{"compound": "RhTe2/single-layer SnS2 junction", "method": "ML-r²SCAN+rVV10 with HSE06 band edges", "remark": "this method failed a lab check", "electron barrier [eV]": 0.29}
{"compound": "Fe(110)/single-layer ZrNCl junction", "method": "ML-r²SCAN+rVV10 with HSE06 band edges", "remark": "this method failed a lab check", "electron barrier [eV]": 0.07}
{"compound": "Au(111)/single-layer GeSe junction", "method": "ML-r²SCAN+rVV10 with HSE06 band edges", "remark": "this method failed a lab check", "electron barrier [eV]": 1.18}
{"compound": "Pd(100)/single-layer Bi2Se3 junction", "method": "ML-r²SCAN+rVV10 with HSE06 band edges", "remark": "this method failed a lab check", "electron barrier [eV]": -0.47}
{"compound": "MoSi2(110)/single-layer antimonene junction", "method": "ML-r²SCAN+rVV10 with HSE06 band edges", "remark": "this method failed a lab check", "electron barrier [eV]": 0.72}
{"compound": "monolayer h-BN on Pd(110)", "method": "ML-r²SCAN+rVV10 with HSE06 band edges", "remark": "this method failed a lab check", "electron barrier [eV]": 2.69}
{"compound": "Td-WTe2/single-layer PbI2 junction", "method": "ML-r²SCAN+rVV10 with HSE06 band edges", "remark": "this method failed a lab check", "electron barrier [eV]": 0.41}
{"compound": "monolayer SnO on Pd(100)", "method": "ML-r²SCAN+rVV10 with HSE06 band edges", "remark": "this method failed a lab check", "electron barrier [eV]": 2.08}